Tl2BiO3 (space group P1), for T = 300 K | ML-DFT-r2SCAN | Λ_median of heat-carrying phonons: 10.0 nm
Lu3Mg2GaTi2O12 (space group I41/acd), at 300 K | ML-DFT-r2SCAN | Λ_median of heat-carrying phonons: 85 nm
ScP4O12 (space group C2/c), for T = 300 K | ML-DFT-r2SCAN | Λ_median of heat-carrying phonons: 8.3 nm
Ga10Ag3P3Se10S2 (space group P63), for T = 300 K | ML-r2SCAN+rVV10 | Λ_median of heat-carrying phonons: 29.3 nm
Sr3P2 (space group Pnma), for T = 300 K | ML-DFT-r2SCAN | Λ_median of heat-carrying phonons: 23.9 nm
Ba6Si9B4O30 (space group P1), for T = 300 K | ML-DFT-r2SCAN | Λ_median of heat-carrying phonons: 19.0 nm
LiY2In2Pb3Cl15 (space group Pma2), for T = 300 K | ML-r2SCAN+rVV10 | Λ_median of heat-carrying phonons: 5.0 nm
CaBi2F8 (space group C2/m), for T = 300 K | ML-DFT-r2SCAN | Λ_median of heat-carrying phonons: 6.3 nm
MgCdZn2Se4 (space group I-42m), for T = 300 K | ML-r2SCAN+rVV10 | Λ_median of heat-carrying phonons: 119 nm
Ba5Sn2O9 (space group C2), at 300 K | ML-DFT-r2SCAN | Λ_median of heat-carrying phonons: 11.7 nm
MgZnGe2As4 (space group I-4), at 300 K | ML-DFT-r2SCAN | Λ_median of heat-carrying phonons: 196 nm
Ba3Zn3Te2Se4O6 (space group P-1), for T = 300 K | ML-DFT-r2SCAN | Λ_median of heat-carrying phonons: 14.5 nm
Sr2(SN2)O2 (space group C2/m), for T = 300 K | ML-DFT-r2SCAN | Λ_median of heat-carrying phonons: 24.3 nm
SnNb2O7 (space group Pnma), for T = 300 K | ML-r2SCAN+rVV10 | Λ_median of heat-carrying phonons: 29.8 nm
Be4BPS4 (space group Pmn21), at 300 K | ML-DFT-r2SCAN | Λ_median of heat-carrying phonons: 243 nm
HgZnSnS4 (space group I-4), for T = 300 K | ML-r2SCAN+rVV10 | Λ_median of heat-carrying phonons: 61 nm
AgSnO(VO4) (space group C2/c), for T = 300 K | ML-DFT-r2SCAN | Λ_median of heat-carrying phonons: 2.46 nm
Zn2Mn3O8 (space group Pmn21), for T = 300 K | ML-r2SCAN+U | Λ_median of heat-carrying phonons: 89 nm
SmScS3 (space group Pnma), for T = 300 K | ML-DFT-r2SCAN | Λ_median of heat-carrying phonons: 18.5 nm
SrY2F8 (space group P21/c), for T = 300 K | ML-DFT-r2SCAN | Λ_median of heat-carrying phonons: 12.4 nm
HoNi2PO6 (space group P2/m), for T = 300 K | ML-r2SCAN+U | Λ_median of heat-carrying phonons: 24.6 nm
K2Mn3Se4 (space group P63/m), at 300 K | ML-DFT-r2SCAN | Λ_median of heat-carrying phonons: 9.8 nm
Cu3AgP8 (space group Cmmm), at 300 K | ML-DFT-r2SCAN | Λ_median of heat-carrying phonons: 7.3 nm
Li2SnO3 (space group C2/c), for T = 300 K | ML-DFT-r2SCAN | Λ_median of heat-carrying phonons: 12.5 nm